* ordered Ba0.5Sr0.5AgTeF (space group P4mm, no. 99), K substitutional on Ba: ML-HSE (remark: further charges may be stable) (0/1-) charge transition level above the VBM 0.03 eV
* Ca2SiO4 (space group Pnma, no. 62), O interstitial: ML-HSE (remark: further charges may be stable) (0/1-) charge transition level above the VBM 2.93 eV
* MgZrN2 (space group R-3m), Al on Zr's site: ML-HSE (remark: further charges may be stable) (0/1-) charge transition level above the VBM 0.03 eV
* K4MgP7N7 (space group P21, no. 4), F substitutional on Mg: ML-r²SCAN with HSE06 band edges (remark: further charges may be stable) (0/1-) charge transition level above the VBM 0.99 eV
* SiO2 (space group C2/c), C on O's site: ML-r²SCAN with HSE06 band edges (remark: further charges may be stable) (0/1-) charge transition level above the VBM 5.03 eV
* AgAlO2 (space group R-3m, no. 166), Fe substitutional on O: ML-r²SCAN with HSE06 band edges (remark: further charges may be stable) (0/1-) charge transition level above the VBM 2.60 eV
* AlB13C2 (space group Imma, no. 74), B vacancy: ML-HSE (remark: further charges may be stable) (0/1-) charge transition level above the VBM 0.84 eV
* CuAlO2 (space group P63/mmc), interstitial H: ML-HSE (remark: further charges may be stable) (0/1-) charge transition level above the VBM 2.38 eV
* Sr2O(CN2) (space group R-3m, no. 166), N interstitial: ML-r²SCAN with HSE06 band edges (remark: further charges may be stable) (0/1-) charge transition level above the VBM 2.47 eV
* ordered Sr0.5Ca0.5O (space group P63/mmc, no. 194), O vacancy: ML-r²SCAN with HSE06 band edges (remark: further charges may be stable) (0/1-) charge transition level above the VBM 5.05 eV
* BaP8 (space group P-1, no. 2), N substitutional on P: ML-HSE (remark: further charges may be stable) (0/1-) charge transition level above the VBM 1.40 eV
* SrCuTeF (space group P4/nmm, no. 129), N substitutional on Te: ML-HSE (remark: further charges may be stable) (0/1-) charge transition level above the VBM 0.52 eV
* RaCO3 (space group Pnma, no. 62), N substitutional on O: ML-DD-RSH-CAM (remark: further charges may be stable) (0/1-) charge transition level above the VBM 5.18 eV
* ZrNBr (space group R-3m), V on Zr's site: ML-HSE (remark: further charges may be stable) (0/1-) charge transition level above the VBM 1.46 eV
* C7H7LiO4 (space group P21/c), N on O's site: ML-r²SCAN+rVV10 with HSE06 band edges (remark: further charges may be stable) (0/1-) charge transition level above the VBM 2.05 eV
* LiAg4F5 (space group I4, no. 79), F vacancy: ML-HSE (remark: further charges may be stable) (0/1-) charge transition level above the VBM 1.70 eV
* ScTaO4 (space group Pnc2, no. 30), La substitutional on Sc: ML-DD-RSH-CAM (remark: further charges may be stable) (0/1-) charge transition level above the VBM 6.06 eV
* Sr3N2 (space group Ia-3, no. 206), C substitutional on N: ML-HSE (remark: further charges may be stable) (0/1-) charge transition level above the VBM 1.48 eV
* Y2GeSe4 (space group C2/m, no. 12), Ga substitutional on Ge: ML-r²SCAN+rVV10 with HSE06 band edges (remark: further charges may be stable) (0/1-) charge transition level above the VBM 0.62 eV
* ordered In0.5Al0.5N (space group I-42d, no. 122), Mg substitutional on In: ML-r²SCAN with HSE06 band edges (remark: further charges may be stable) (0/1-) charge transition level above the VBM 0.56 eV
* PbSe (space group Fm-3m), Li on Pb's site: ML-HSE (remark: further charges may be stable) (0/1-) charge transition level above the VBM 0.00 eV
* Cu2ZnGeS4 (space group I-4), Al on Ge's site: ML-r²SCAN with HSE06 band edges (remark: further charges may be stable) (0/1-) charge transition level above the VBM 0.07 eV
* FeAs4 (space group C2221, no. 20), Sn substitutional on As: ML-r²SCAN with HSE06 band edges (remark: further charges may be stable) (0/1-) charge transition level above the VBM 0.40 eV
* MgAl2O4 (space group Cmcm), Li on Mg's site: ML-r²SCAN with HSE06 band edges (remark: further charges may be stable) (0/1-) charge transition level above the VBM 1.52 eV